Within ML-r2SCAN meta-GGA, the amorphous SiO2/HfO2 interface with 10.9×10¹⁴ beryllium atoms per cm² added as an oxide layer (remark: a learned potential made the glass; this method failed a lab check; the HfO2 is largely crystalline) is found to have a ΔVt of 0.054 V.

Within ML-r2SCAN+rVV10 with HSE06 band edges, the InN(0001)A/GaGeTe(0001) heterointerface is found to have a ΔE_v (InN relative to GaGeTe) of -1.45 eV.